Estimates, from a fitted model

# ML-estimated a-axis lattice constant [Å]; ML-estimated Debye characteristic temperature [K]; ML-estimated linear thermal expansion coefficient [10⁻⁶/K]
TlSi₂S₂ (I4/mmm, #139) 5.400, 208, 15.5
erbium terbium nickel antimonide (Er₀.₇₅Tb₀.₂₅Ni₀.₉₆Sb) (F4̄3m, #216) 6.62, 311, 11.6
yttrium nickel ruthenium germanide (Y₂NiRu₄Ge₂) (I4/mmm, #139) 6.49, 327, 10.1
Li₀.₄₂Fe₁.₅₈OHSe (P4/nmm, #129) 3.883, 283, 16.2
TiO₂Sb (Fm3̄m, #225) 3.932, 345, 10.8
intermetallic CrDy₃ (Fm3̄m, #225) 8.42, 187, 10.8
Rb₂BaCl₄(Cs₂O)₂ (P4₂/mnm, #136) 8.04, 145, 29.4
rubidium beryllium tin selenide (Rb₂BeSnSe₄) (I4̄2m, #121) 8.37, 173, 27.9